Machine-learning estimates, not calculations

| formula | symmetry | case | theory | result |
|---|---|---|---|---|
| monoclinic hafnium(IV) oxide | - | Ag substituting for Hf neighboring Sn substituting for Hf (Ag_Hf–Sn_Hf) | ML-HSE | binding energy for (Ag_Hf–Sn_Hf)• from Ag_Hf• + Sn_Hf× (> 0 is attractive) 0.15 eV |
| bixbyite In2O3 | Ia-3 | Li on In's site next to Sn on In's site | estimated HSE | binding energy for (Li_In–Sn_In)× from Li_In′ + Sn_In• (> 0 is attractive) 0.57 eV |
| 3C-SiC | F-43m | interstitial F next to interstitial F | surrogate HSE | binding energy for n-type limit, EF = Ec (> 0 is attractive) -0.26 eV |
| low quartz (silicon(IV) oxide) | - | N substituting for O neighboring Sc substituting for Si (N_O–Sc_Si) | estimated HSE | binding energy for (N_O–Sc_Si)••• from N_O• + Sc_Si• + h⁺ (> 0 is attractive) 3.75 eV |
| monoclinic zirconium(IV) oxide | P21/c | Nb substituting for Zr neighboring Ta substituting for Zr (Nb_Zr–Ta_Zr) | estimated HSE | binding energy for neutral pair from neutral constituents (> 0 is attractive) 0.39 eV |
| beta-gallium sesquioxide | - | Ca substituting for Ga neighboring Na substituting for Ga (Ca_Ga–Na_Ga) | ML-predicted HSE | binding energy for neutral pair from neutral constituents (> 0 is attractive) 1.07 eV |
| zincblende Si0.5Ge0.5 | F-43m | W substituting for Ge neighboring a Ge self-interstitial (W_Ge–Ge_i), alloy with ordered site occupancy | ML-estimated HSE | binding energy for (W_Ge–Ge_i)•• from W_Ge• + Ge_i• (> 0 is attractive) 0.82 eV |
| diamond cubic elemental silicon | Fd-3m | substitutional Mg neighboring a single vacancy (Mg_Si–Va_Si) | ML-estimated HSE | binding energy for (Mg_Si–Va_Si)′ from Mg_Si′ + Va_Si× (> 0 is attractive) 2.47 eV |
| monoclinic ordered Hf0.5Zr0.5O2 | Pc | Ga substituting for Hf neighboring Re substituting for Hf (Ga_Hf–Re_Hf), alloy with ordered site occupancy | estimated HSE | binding energy for (Ga_Hf–Re_Hf)× from Ga_Hf′ + Re_Hf• (> 0 is attractive) 0.27 eV |
| theta-aluminum(III) oxide | - | Ge substituting for Al neighboring I substituting for O (Ge_Al–I_O) | ML-estimated HSE | binding energy for neutral pair from neutral constituents (> 0 is attractive) 2.95 eV |
| w-aluminium nitride | - | Fe substituting for Al neighboring Fe substituting for Al (Fe_Al–Fe_Al) | ML-HSE | binding energy for (Fe_Al–Fe_Al)′ from Fe_Al′ + Fe_Al× (> 0 is attractive) 0.28 eV |
| tetragonal SrTiO3 | I4/mcm | vacancy of Ti next to interstitial Be | ML-HSE | binding energy for (Va_Ti–Be_i)• from Va_Ti′ + Be_i•• (> 0 is attractive) 1.36 eV |
| monoclinic InGaZnO4 (indium gallium zinc oxide) | P2/m | F substituting for O neighboring Ti substituting for Ga (F_O–Ti_Ga), alloy with ordered site occupancy | ML-HSE | binding energy for p-type limit, EF = Ev (> 0 is attractive) -0.38 eV |
| fluorite calcium difluoride | - | B substituting for Ca neighboring interstitial N (B_Ca–N_i) | estimated HSE | binding energy for (B_Ca–N_i)••• from B_Ca• + N_i•• (> 0 is attractive) 0.63 eV |
| cubic yttrium sesquioxide | Ia-3 | O on the Y site neighboring W substituting for Y (O_Y–W_Y) | surrogate HSE | binding energy for EF = Ev + Eg/2 (> 0 is attractive) 1.71 eV |
| zinc-blende GaAs | F-43m | La on Ga's site next to Sr on Ga's site | estimated HSE | binding energy for (La_Ga–Sr_Ga)× from La_Ga× + Sr_Ga× (> 0 is attractive) 0.13 eV |
| cubic BN (boron nitride) | F-43m | S substituting for N neighboring Ti substituting for B (S_N–Ti_B) | surrogate HSE | binding energy for neutral pair from neutral constituents (> 0 is attractive) 2 eV |
| CuAu-I ordered InGaAs2 | P-4m2 | Ge on In's site next to interstitial Cu, an ordered alloy | estimated HSE | binding energy for neutral pair from neutral constituents (> 0 is attractive) -0.28 eV |
| zincblende zinc monosulfide | - | C substituting for Zn neighboring N substituting for S (C_Zn–N_S) | estimated HSE | binding energy for (C_Zn–N_S)• from C_Zn•• + N_S′ (> 0 is attractive) 1.98 eV |
| 2H-MoS2 | P63/mmc | interstitial Cl next to interstitial H | ML-estimated HSE | binding energy for (Cl_i–H_i)•• from Cl_i• + H_i• (> 0 is attractive) 0 eV |
| ZrSiO4 | I41/amd | B on Zr's site next to interstitial N | surrogate HSE | binding energy for (B_Zr–N_i)′ from B_Zr′ + N_i× (> 0 is attractive) 1.58 eV |
| wurtzite BeO | P63mc | Ag on Be's site next to S on O's site | ML-estimated HSE | binding energy for (Ag_Be–S_O)× from Ag_Be× + S_O× (> 0 is attractive) 1.27 eV |
| zincblende gallium monophosphide | - | Si substituting for Ga neighboring interstitial Cr (Si_Ga–Cr_i) | estimated HSE | binding energy for (Si_Ga–Cr_i)× from Si_Ga• + Cr_i′ (> 0 is attractive) 0.62 eV |
| romarchite (tin(II) oxide) | - | Hf substituting for Sn neighboring Na substituting for Sn (Hf_Sn–Na_Sn) | estimated HSE | binding energy for n-type limit, EF = Ec (> 0 is attractive) 0.02 eV |